These notes report only estimates from a machine-learned model of what the named methods would give, not calculations or measurements. Some random noise has been added.

Within the ML-predicted r²SCAN approximation, the impurity-modified work of separation for the In(101)/MoN(0001) boundary decorated with 6.2 atoms of zirconium per square nanometre (remark: not checked against measurements) takes the value about 2.3 J m⁻².
With exchange and correlation described by ML-predicted HSE, the binding energy of the complex (positive means attraction) for neutral defects for a scandium interstitial defect complexed with the zinc self-interstitial in wurtzite zinc(II) oxide (P6_3mc) is about 0.25 eV.
At the ML-predicted HSE level, the defect-defect binding energy for the 1NN complex of barium on the Mo sublattice with the strontium-on-Mo substitution in monolayer MoSe2 (remark: all defects neutral) is about 1.0 eV.
Going by ML-predicted r²SCAN, the bulk-to-interface transfer energy (dopant energy at the best interface site minus that in the semiconductor) for a single aluminum atom replacing Si at the boundary between Si(110) and a film of SrSi (remark: an idealized interface) should be -1.29 eV.
The table lists the ML-predicted r²SCAN segregation energy (final minus initial energy as the dopant leaves the semiconductor interior for the best interface site) for the Zn_i defect at the interface of TiAl2 on Si(111) (remark: an idealized interface) as about -1.7 eV.
When an overlayer of TiN(001) on Pd2Si(11-21) with 6.6 atoms of hydrogen per square nanometre at the buried interface (remark: this method has passed no lab check, and failed one on pairs that react) is treated with ML-predicted r2SCAN+rVV10, the impurity-modified work of separation is about 1.55 J m⁻².
The ML-predicted HSE functional places the binding energy (positive if they attract) (between neutral defects) for a pair made of selenium incorporated on the oxygen sublattice and a hafnium interstitial defect in ZnO at -0.4 eV.
In ML-predicted HSE, the pairing energy (neutral defects, energy cost of separating the pair) associated with Cd on Ge's site next to Nb on Si's site in zinc-blende SiGe (F-43m, an ordered alloy) is 1.45 eV.
Applied to Hf on Si's site next to interstitial W in diamond cubic Si (Fd-3m), ML-predicted HSE gives the binding energy (positive if they attract) (between neutral defects) as 1.57 eV.
Turning to beryllium on the Si sublattice where Ni5Ga3 meets Si(111) (remark: an idealized interface), the ML-predicted r²SCAN minimum segregation energy (interface minus semiconductor interior, at the most favourable site) amounts to -2.0 eV.
For a pair made of a chlorine interstitial and rhenium on a lattice site in silicon-I, we find the ML-predicted HSE binding energy E$_{b}$ for neutral pair from neutral constituents (positive = bound) to be 1.20 eV.
Method: ML-predicted HSE; property: binding energy (positive if they attract) (between neutral defects); structure: C on Ge's site next to Ga on Si's site in zinc-blende SiGe (F-43m, an ordered alloy); value: 0.3 eV.
Method: ML-predicted HSE; property: interstitial trapping energy; structure: the S2V cluster in diamond cubic Si (#227) after capturing the Cl_i defect (remark: all defects neutral); value: 4.1 eV.
The value we adopt for the ML-predicted HSE binding energy (neutral defects, positive means attraction) of the Na-Mg pair (Na_i–Mg_Ge) in diamond-cubic Ge is about 1.5 eV.
For a vacancy of O next to In on Ge's site in alpha-quartz GeO2 (P3121), the pairing energy (neutral defects, positive = bound) expected from ML-predicted HSE is 2.77 eV.
